Surrogate-model predictions

When fcc Th(111) on top of tetragonal MoSi2(001) is calculated with surrogate r2SCAN+rVV10, the work of separation W_sep is 3.44 J m⁻².
We ran surrogate r2SCAN+rVV10 on hexagonal NbSi2(0001) on top of tetragonal TiAl(001) and found that its work of separation W_sep is 4.59 J m⁻².
We ran surrogate r2SCAN+rVV10 on hexagonal Ta3AlC2(0001) on top of monoclinic As2Te3(100) (remark: this method failed a lab check: work of separation) and found that its work of separation W_sep is 2.26 J m⁻².
When tetragonal Zr2Ni(110) on top of cubic Pd13Te3(111) is calculated with surrogate r2SCAN+rVV10, the work of separation W_sep is 4.46 J m⁻².